Machine-learning estimates, not calculations

Crystal, Theory, Remark, Work of separation [J/m^2]
Pm-3m RuAl(110) on P-6m2 MoP(10-10), ML-estimated r2SCAN+rVV10, -, 3.73
RuO2(100)/orthorhombic CaSnO3(001) stack, ML-estimated r2SCAN+rVV10, this method failed a lab check: work of separation, 2.36
Bi(01-12)/NbSi2(10-10) stack, ML-estimated r2SCAN+rVV10, -, 1.7
Ag(001) on a WSi2(101) substrate, ML-estimated r2SCAN+rVV10, "this method has passed no lab check, and failed one on pairs that react", 2.32
Cu(001) on an AlN(10−10) substrate, ML-estimated r2SCAN+rVV10, this method failed its lab check, 2.24
CoAl(110) on Ta2B(101) (CuAl2 structure), ML-estimated r2SCAN+rVV10, "this method has passed no lab check, and failed one on pairs that react", 4.26
InSe(0001) (P63/mmc)/Na2Se(111) stack, ML-estimated r2SCAN+rVV10, -, 0.21
Lu(0001)/Li(100) stack, ML-estimated r2SCAN+rVV10, -, 1.46
P6/mmm SrPd5(0001) on P6/mmm ZrB2(10-11), ML-estimated r2SCAN+rVV10, -, 4.05
hexagonal ZnS(10-10) [4H polytype]/ε-GaSe(0001) stack, ML-estimated r2SCAN+rVV10, -, 0.27
C2/m NbSb2(10-1) on I4/mcm Mo5Si3(110), ML-estimated r2SCAN+rVV10, -, 2.09
HfGe2(021)/AlSb(110) stack, ML-estimated r2SCAN+rVV10, this method failed a lab check: work of separation, 1.02